Estimates for ideal, clean interfaces

Within ML-r²SCAN+rVV10, a ZnGa<sub>2</sub>O<sub>4</sub>(111)/Ba<sub>3</sub>MgNb<sub>2</sub>O<sub>9</sub>(0001) junction is found to have a work of separation W<sub>sep</sub> of 3.3 J m-2. a Re(10-10)/LuMg(111) junction was studied in ML-r²SCAN+rVV10, where its work of separation W<sub>sep</sub> equals 4 J m-2. Within ML-r²SCAN+rVV10, P-3m1 PtTe2(0001) on P42/mnm CrO2(110) is found to have a work of separation W<sub>sep</sub> of 0.7 J m-2. Within ML-r²SCAN+rVV10, F-43m CuBr(110) on P4/nmm CaHI(001) is found to have a work of separation W<sub>sep</sub> of 0.2 J m-2. Within ML-r²SCAN+rVV10, a Na<sub>2</sub>PtO<sub>2</sub>(011)/BaCO<sub>3</sub>(001) junction is found to have a work of separation W<sub>sep</sub> of 1.1 J m-2. Within ML-r²SCAN+rVV10, Pbam Ru5Si3(110) on P63/mmc LaSeF(0001) (remark: this method failed a lab check: work of separation) is found to have a work of separation W<sub>sep</sub> of 1 J m-2. a Mg(10-10)/Rb<sub>2</sub>PtC<sub>2</sub>(10-10) junction was studied in ML-r²SCAN+rVV10 (remark: this method failed a lab check: work of separation), where its work of separation W<sub>sep</sub> equals 0.5 J m-2. Within ML-r²SCAN+rVV10, a cubic GaN(100)/Li<sub>2</sub>Te(110) junction is found to have a work of separation W<sub>sep</sub> of 1.7 J m-2. Within ML-r²SCAN+rVV10, a Zr<sub>5</sub>Al<sub>3</sub>C(10-11)/Ni<sub>3</sub>P(100) junction is found to have a work of separation W<sub>sep</sub> of 4 J m-2. a Cu<sub>2</sub>CdGeSe<sub>4</sub>(001)/CsPbCl<sub>3</sub>(100) junction was studied in ML-r²SCAN+rVV10, where its work of separation W<sub>sep</sub> equals 0.4 J m-2. an AlB<sub>2</sub>(0001)/AlInN<sub>2</sub>(100) [wurtzite (11-20)] junction was studied in ML-r²SCAN+rVV10 (remark: this method failed a lab check: work of separation), where its work of separation W<sub>sep</sub> equals 2.5 J m-2. the X1 oxyorthosilicate-structured La<sub>2</sub>SiO<sub>5</sub>(100)/K(110) interface was studied in ML-r²SCAN+rVV10 (remark: this method failed a lab check: a work of adhesion's change between two substrates), where its work of separation W<sub>sep</sub> equals 0.6 J m-2.